Machine-learning estimates for real and hypothetical materials (not simulated directly):

## BaO(100) deposited on Cu2WS4(001)
ML-r2SCAN+rVV10 with HSE06 band edges results
valence offset (film less substrate): 1.2 eV